These calculated values have been blurred a little, so none is exact

Calculations on the Te–Se complex (Te_Si–Se_Si) in diamond cubic Si with approximate HSE06 yield a (+/0) defect level above the top of the valence band of 0.92 eV.